Surrogate-model predictions.

Crystal; Symmetry; Case; Theory; Remark; Result
MgS1−xSex (x = 0.4375)/AlxGa1−xAs (x = 0.4375) heterostructure grown on Si0.96875Ge0.03125(001); -; -; ML-HSE06 + SOC; this method failed a lab check; ΔE_c (Al0.4375Ga0.5625As relative to MgS0.5625Se0.4375) 0.08 eV
Zr; P6/mmm; dilute Ru solute; ML-r2SCAN; -; solution energy E_sol (elemental solute reference) 0.29 eV
Ca9Th6Al8In21Rh12; C2/m; (001) surface; ML-r2SCAN+rVV10; -; work function φ 3.80 eV
Al0.9Tl0.1O1.5 in contact with 4H-SiC; -; -; ML-r2SCAN with hybrid band edges; "a learned potential made the glass; this method failed a lab check"; CBO (Al0.9Tl0.1O1.5 relative to 4H-SiC) 0.46 eV
Se0.59Te0.27Zn0.14 glass; -; -; ML-r2SCAN+rVV10; a learned potential made the glass; Young's modulus (Y) 19.4 GPa
ScAlSiO5(010) slab; Pnnm, orthorhombic; -; ML-r2SCAN; -; ionization energy 7.99 eV
ML MoTe2 in contact with PtTe; -; -; ML-r2SCAN+rVV10 with HSE06 band edges; this method failed a lab check; Schottky barrier height for electrons 0.96 eV
ML Sb2Te3 in contact with TiTe2; -; -; ML-r2SCAN+rVV10 with HSE06 band edges; this method failed a lab check; Schottky barrier height for electrons 0.39 eV
TlTaO3 (thallium tantalum oxide); Pnma, orthorhombic; oxygen on the thallium site (O_Tl), defect formation energy minimized over growth conditions; ML-r2SCAN with HSE06 band edges; further charges may be stable; formation energy ΔE_f with the Fermi level at the center of the bandgap 1.37 eV
Sn5Ge (tin germanide); Ccce, orthorhombic; arsenic replacing tin (As_Sn), defect formation energy minimized over growth conditions; ML-r2SCAN with HSE06 band edges; further charges may be stable; formation energy ΔE_f with the Fermi level at the center of the bandgap 0.50 eV
InRuO4 (indium ruthenium oxide); P2/c, monoclinic; -; ML-r2SCAN; -; compression modulus 187 GPa
KTaO3/PbZrO3 on LaSc0.5In0.5O3(001); -; -; an ML model of a dielectric-dependent hybrid + SOC; this method failed a lab check; ΔE_c (PbZrO3 relative to KTaO3) 0.62 eV